Crystal; Method; Remark; Predicted Tauc gap [eV]
amorphous Ti50Te43N7 oxide; ML-r2SCAN with HSE06's shift; "a learned potential made the glass; this method failed a lab check"; 3.62
amorphous Al42Mg32Si16B10 oxide; ML-r2SCAN with HSE06's shift; "a learned potential made the glass; this method failed a lab check"; 5.60
glassy La24.6Ta11O64.4; ML-r2SCAN with HSE06's shift; "a learned potential made the glass; this method failed a lab check"; 5.13
glassy SiAsSbSe (atomic ratio Si:As:Sb:Se = 6:18:39:37); ML-r2SCAN with HSE06's shift; "a learned potential made the glass; this method failed a lab check"; 0.78
glassy SiSbTeSe (atomic ratio Si:Sb:Te:Se = 6:8:20:66); ML-r2SCAN with HSE06's shift; "a learned potential made the glass; this method failed a lab check"; 1.07
glassy Si24.6Y15.7Mg2.1O23N34.6; ML-r2SCAN with HSE06's shift; "a learned potential made the glass; this method failed a lab check"; 4.22
amorphous Nb71Zr15Si14 oxide; ML-r2SCAN with HSE06's shift; "a learned potential made the glass; this method failed a lab check"; 4.28
glassy SbTeS (atomic ratio Sb:Te:S = 24:45:31); ML-r2SCAN with HSE06's shift; "a learned potential made the glass; this method failed a lab check"; 0.77
glassy Zr15.3Ge11.7Ti6.3O66.7; ML-r2SCAN with HSE06's shift; "a learned potential made the glass; this method failed a lab check"; 4.55
glassy Ti23La7.5Hf6Si3.2O29.5N30.7; ML-r2SCAN with HSE06's shift; "a learned potential made the glass; this method failed a lab check"; 3.11
glassy Zr20.3Y8.8Sr4.6Si4.6O49.3N12.3; ML-r2SCAN with HSE06's shift; "a learned potential made the glass; this method failed a lab check"; 3.85
glassy HfSe (atomic ratio Hf:Se = 29:71); ML-r2SCAN with HSE06's shift; "a learned potential made the glass; this method failed a lab check"; 2.09
amorphous Sb15Se59Te26; ML-r2SCAN with HSE06's shift; "a learned potential made the glass; this method failed a lab check"; 0.87
glassy Si12.5Ge10.3W6.9Bi1.6O68.7; ML-r2SCAN with HSE06's shift; "a learned potential made the glass; this method failed a lab check"; 4.61
glassy Ti20.5B18.4Y2O33.6N25.4; ML-r2SCAN with HSE06's shift; "a learned potential made the glass; this method failed a lab check"; 3.23
glassy B23.5Ti13.8O62.8; ML-r2SCAN with HSE06's shift; "a learned potential made the glass; this method failed a lab check"; 4.42
amorphous Si65Ba21La8Al6 oxynitride with 15% N; ML-r2SCAN with HSE06's shift; "a learned potential made the glass; this method failed a lab check"; 5.46
glassy Nb20.1W5.1Hf3.1O71.7; ML-r2SCAN with HSE06's shift; "a learned potential made the glass; this method failed a lab check"; 4.09
glassy Si38.7B3.4O8.7N49.2; ML-r2SCAN with HSE06's shift; "a learned potential made the glass; this method failed a lab check"; 4.57
glassy Si29Na8.7O62.3; ML-r2SCAN with HSE06's shift; "a learned potential made the glass; this method failed a lab check"; 6.45
amorphous Hf55Ti28Sr17 oxide; ML-r2SCAN with HSE06's shift; "a learned potential made the glass; this method failed a lab check"; 4.46
glassy Si25.3Ba17.6O35.5N21.7; ML-r2SCAN with HSE06's shift; "a learned potential made the glass; this method failed a lab check"; 4.22
glassy Sn25.8In6.6Al2.4O65.2; ML-r2SCAN with HSE06's shift; "a learned potential made the glass; this method failed a lab check"; 2.25
glassy SbTeS (atomic ratio Sb:Te:S = 34:60:6); ML-r2SCAN with HSE06's shift; "a learned potential made the glass; this method failed a lab check"; 0.65